Output of a DFT surrogate:

Formula, Symmetry, Theory, Formation energy [eV/atom]
diindium pentatelluride (In₂Te₅), "R3m, no. 160", ML-DFT (r2SCAN), -0.3
SrIr2Ga2B, P4/mmm, ML-DFT (r2SCAN), -0.6